Estimates from a network trained on simulations for materials that may not exist (not simulated directly).

ZrRh3/CdTe(110) was studied in ML-r2SCAN, where its interfacial energy equals 0.71 J m⁻². Within ML-r2SCAN, Pt3Te4/c-BN(001) is found to have an interfacial energy of 4.58 J m⁻². YGa/GaP(001) was studied in ML-r2SCAN, where its interfacial energy equals -0.52 J m⁻². Within ML-r2SCAN, VPt3/InGaP2(001) is found to have an interfacial energy of 0.33 J m⁻². ZrNi2Ga/ZnSe(001) was studied in ML-r2SCAN, where its interfacial energy equals 0.00 J m⁻². ZrGa on AlN(10-10) was studied in ML-r2SCAN, where its interfacial energy equals 2.01 J m⁻². Within ML-r2SCAN, Mo3S4/Si(110), with interfacial In is found to have an interfacial energy of 0.86 J m⁻². Within ML-r2SCAN, AuSn/AlAs(110) is found to have an interfacial energy of 0.78 J m⁻². Within ML-r2SCAN, ScSi on AlGaSb2(001) is found to have an interfacial energy of 0.38 J m⁻². Within ML-r2SCAN, α-FeSi2 on 3C-SiC(001) is found to have an interfacial energy of 2.02 J m⁻². Nb3Ga on O-terminated diamond(110) was studied in ML-r2SCAN, where its interfacial energy equals -3.12 J m⁻². Pd2B/β-Ga2O3(-201) was studied in ML-r2SCAN, where its interfacial energy equals 0.87 J m⁻². Within ML-r2SCAN, Sb/diamond(001) is found to have an interfacial energy of 4.17 J m⁻². YAs/6H-SiC(000-1) was studied in ML-r2SCAN, where its interfacial energy equals 2.32 J m⁻². Within ML-r2SCAN, Ti/CdSe(000-1) is found to have an interfacial energy of -1.01 J m⁻². VGe2/CdTe(110) was studied in ML-r2SCAN, where its interfacial energy equals 1.15 J m⁻².